ML estimates for possibly hypothetical materials (not first-principles results).

crystal; space group; theory; high-frequency dielectric constant
Fe(SeO3)F; P21/c; ML-hybrid DFT (HSE06); 3.75
Sr3DyWO6; R-3c; ML-DFT (r2SCAN); 4.55